Estimates, from a fitted model

Columns: ML-estimated band gap [electron-volts]; ML-estimated bulk modulus [GPa]
Te$_{0.85}$W$_{0.15}$O$_{2}$ 3.4, 51
ZnNb$_{0.02}$Mo$_{0.98}$O$_{4}$ 3.7, 80
NiSn$_{5}$Te$_{8}$ 0.28, 39
Si$_{0.96}$Ge$_{0.04}$ 1.1, 90
RhNO$_{4}$ 2.1, 41
Ag$_{5}$InO$_{4}$ 1.6, 90
In2HgO4 2.4, 150
TlYb(GeS$_{3}$)$_{2}$ 2.1, 33
LiSe 1.5, 27
Ca$_{3}$Mn$_{4}$Se$_{4}$O$_{7}$ 1.8, 67
Sr$_{3}$B$_{10}$I$_{2}$O$_{17}$ (No. 15) 5.1, 59
SmOF 6.1, 130
GdTe$_{2}$HS$_{8}$ 1.9, 26
BaZr$_{0.97}$Ir$_{0.03}$S$_{3}$ 1.6, 75
Y$_{0.25}$NbGa$_{0.75}$O$_{4}$ 4.2, 200
Zn0.05Cu0.95Al2O4 2.9, 200